Estimates from a network trained on simulations for real and hypothetical materials (not simulated directly)

Calculations on RbTaTeBr$_4$ (No. 5) with ML-r²SCAN+rVV10 yield a CBM effective mass of 1.32 m_e. With ML-r2SCAN, we obtain for Li$_3$AsO$_4$ (No. 15) a compression modulus of 68 GPa. With ML-r2SCAN, we obtain for Mg and V on each other's sites in Mg3V2O8 (P-1) (charge: 0) an energy required to interchange two atoms on nearby lattice sites of 4.01 eV. With ML-r²SCAN on a learned potential's paths, we obtain for migration of the silver vacancy in Ag$_3$AsS$_4$ (No. 31) (ion charge: 1, path: the easiest) a migration energy barrier of 0.33 eV. Calculations on CaZrO3 (P4/mbm) with ML-r2SCAN yield an effective mass of holes of 1.63 m_e. Calculations on NaGaH$_4$ (No. 14) with ML-r2SCAN yield a CBM effective mass of 0.70 m_e. Calculations on amorphous Ag7Se84Te9 with ML-r²SCAN with HSE06's shift (remark: a learned potential made the glass; this method failed a lab check) yield an estimated optical band gap E$_g$ from the Tauc plot of 0.92 eV. Calculations on a Bi$_2$OS$_2$(001) [P4/nmm]/CaCrO$_4$(100) [I4$_1$/amd] heterostructure with ML-r²SCAN+rVV10 with HSE06 band edges yield a VBO (Bi$_2$OS$_2$ relative to CaCrO$_4$) of 2.81 eV. Calculations on Pnma NaMgF3(001) on P42/mnm GeO2(100) with ML-r²SCAN+rVV10 with HSE06 band edges yield a VBO (NaMgF$_3$ relative to GeO$_2$) of -2.85 eV. Calculations on the RbZrAsSe(11$\bar{2}$0) surface (No. 160) with ML-r²SCAN+rVV10 yield an ionization potential of 3.83 eV. With ML-r2SCAN, we obtain for NbSiBi$_2$Rh$_2$ (No. 13) a compression modulus of 73 GPa. With ML-r²SCAN+rVV10, we obtain for Al$_3$Zn$_5$Ga$_3$HgSe$_{15}$ (No. 8) an effective mass of holes of 0.98 m_e. Calculations on CoF2Np2O4Pb (Amm2) with ML-r²SCAN+rVV10 yield an effective mass of holes of 15.8 m_e. Calculations on the In$_{0.0625}$Al$_{0.6875}$Ga$_{0.25}$Sb/InGaAs (In content 75%) heterojunction, strained to InAs (001) with ML-HSE06 + spin-orbit coupling (remark: this method failed a lab check) yield a CBO (In$_{0.75}$Ga$_{0.25}$As relative to In$_{0.0625}$Al$_{0.6875}$Ga$_{0.25}$Sb) of -1.34 eV. With ML-r2SCAN, we obtain for VSe$_2$I$_2$ (No. 12) a shear modulus μ of 8.5 GPa. Calculations on glassy arsenic-antimony-selenium (7 at.% As, 21 at.% Sb and 72 at.% Se) with ML-r²SCAN+D3 (remark: a learned potential made the glass) yield an energy of formation per atom of -0.05 eV per atom. With ML-r²SCAN+rVV10, we obtain for glassy tin-tellurium (4 at.% Sn and 96 at.% Te) (remark: a learned potential made the glass) a Young's modulus of elasticity of 19.9 GPa. With an ML model of a dielectric-dependent hybrid + spin-orbit coupling, we obtain for the BaTiO$_3$/La$_{0.5}$Y$_{0.5}$ScO$_3$ heterojunction, strained to La$_{0.5}$Bi$_{0.5}$ScO$_3$ (001) (remark: this method failed a lab check) a VBO (BaTiO$_3$ relative to La$_{0.5}$Y$_{0.5}$ScO$_3$) of 0.34 eV. With ML-r²SCAN+rVV10, we obtain for Al$_3$Sc(111)/rock salt-type KBr(110) (remark: this method failed a lab check) a W$_{sep}$ of 0.38 J m-2. Calculations on Sr2HoMn3Ge4 (P-4m2) with ML-r2SCAN (remark: 4f levels left out) yield an estimated energy gap of 0.00 eV. Calculations on Cs2Hg3Se4 (P2/m) with ML-HSE06+D3 yield an estimated energy gap of 2.11 eV. Calculations on BeV$_2$O$_6$ (No. 5) with ML-r2SCAN yield an estimated energy gap of 3.04 eV. With ML-r2SCAN, we obtain for SbBiSe (P3m1) a compression modulus of 27.0 GPa. With ML-RPBE, we obtain for the HfRhSi(210) surface (No. 62) an energy of adsorption of CO (GGA-RPBE) of -1.41 eV.